Task: estimate the ML-r2SCAN+rVV10 result for Cr(110) on NiGe(210) (MnP structure) (remark: this method failed a lab check).
Answer: work of separation 3.24 J/m²

Q: What does ML-r2SCAN+rVV10 give for Rh(111) on V-ended VB2(0001) (aluminium diboride structure) (remark: this method failed a lab check)?
A: The work of separation is 6.17 J/m².

Q: What does ML-r2SCAN+rVV10 give for a Cu₃Au(111) coating on γ-LiAlO2-type LiAlO₂(100) (remark: this method failed a lab check)?
A: The work of separation is 0.54 J/m².

Q: What does ML-r2SCAN+rVV10 give for Zn(0001) on Ta3N5(011) (pseudobrookite structure) (remark: this method failed a lab check)?
A: The work of separation is 0.81 J/m².

Q: What does ML-r2SCAN+rVV10 give for Zn(0001) on YPO4(100) (zircon structure) (remark: this method failed a lab check)?
A: The work of separation is 0.51 J/m².

Task: estimate the ML-r2SCAN+rVV10 result for a Ni(001) coating on Ga-terminated 211 MAX-type Ti₂GaC(0001) (remark: this method failed a lab check).
Answer: work of separation 4.29 J/m²

Q: What does ML-r2SCAN+rVV10 give for Os(0001) on BaF2(111) (fluorite structure) (remark: this method failed a lab check)?
A: The work of separation is 0.59 J/m².

Task: estimate the ML-r2SCAN+rVV10 result for Cu(001) on CuAlO2(01−12) (delafossite structure) (remark: this method failed a lab check).
Answer: work of separation 1.27 J/m²

Task: estimate the ML-r2SCAN+rVV10 result for an AgMg(110) coating on scheelite-type LiYF₄(112) (remark: this method failed a lab check).
Answer: work of separation 0.56 J/m²

Task: estimate the ML-r2SCAN+rVV10 result for a Fe(110) coating on orthorhombic perovskite-type LaScO₃(100) (remark: this method failed a lab check).
Answer: work of separation 1.80 J/m²

Task: estimate the ML-r2SCAN+rVV10 result for a La(111) coating on ζ-Fe2N-type W₂C(101) (remark: this method failed a lab check).
Answer: work of separation 3.43 J/m²

Task: estimate the ML-r2SCAN+rVV10 result for Cu(111) on C-ended Ti3AlC(111) (antiperovskite structure) (remark: this method failed a lab check).
Answer: work of separation 3.64 J/m²

Q: What does ML-r2SCAN+rVV10 give for a Ni(001) coating on CrB-type TaB(101) (remark: this method failed a lab check)?
A: The work of separation is 4.75 J/m².

Q: What does ML-r2SCAN+rVV10 give for a Rh(111) coating on B-terminated aluminium diboride-type HfB₂(0001) (remark: this method failed a lab check)?
A: The work of separation is 5.24 J/m².

Q: What does ML-r2SCAN+rVV10 give for an Ir(111) coating on pseudobrookite-type Ta₃N₅(011) (remark: this method failed a lab check)?
A: The work of separation is 1.88 J/m².

Q: What does ML-r2SCAN+rVV10 give for an In(101) coating on molybdenum disilicide-type WSi₂(001) (remark: this method failed a lab check)?
A: The work of separation is 1.74 J/m².